compound; symmetry; case; method; remark; result
rhombohedral Rb2GeTe3O12; R-3m; -; ML-r²SCAN; -; estimated band gap 1.58 eV
cubic Ir (iridium); Im-3m; zinc dissolved at low concentration; ML-r²SCAN; -; heat of solution from its element -0.24 eV
I-42d MgGeAs2(100) on I4/mcm SrS2(112); -; -; ML-r²SCAN+rVV10 with HSE06 band edges; -; valence offset (film less substrate) 0.46 eV
rhombohedral chromium triiodide; -; -; ML-r²SCAN+rVV10; without LO-TO splitting; highest zone-center phonon frequency 247 cm-1
film of crystalline WTaN2 on amorphous ZrO2; -; -; ML-r²SCAN; "a learned potential made the glass; this method failed a lab check"; effective work function 4.39 eV
Mo3Pd; Pm-3n; (100) surface; ML-RPBE; -; adsorption energy of H by RPBE -0.62 eV
rhombohedral Tl2BeTe2(12-32) slab; R-3m; -; ML-r²SCAN+rVV10; -; ionization energy 4.27 eV
MgSc2F8; C2/m; -; ML-r²SCAN; -; hole mass 6.5 m_e
tetragonal Fr5AgTeO2; P4/mmm; -; ML-r²SCAN+rVV10; -; estimated band gap 1.01 eV
tetragonal Cs6Fe4F17; P-4n2; -; ML-r²SCAN+U; without LO-TO splitting; highest zone-center phonon frequency 559 cm-1
Ba6Ca2GdTaO15; P21/m; -; ML-r²SCAN+rVV10; -; mean lattice thermal conductivity with one isotope of each element at 300 K by the Boltzmann equation in r2SCAN 1.54 W/(m K)
ScPt/InAlAs2 (001) contact; -; -; ML-r²SCAN with HSE06 band edges; this method failed a lab check; electron barrier 0.36 eV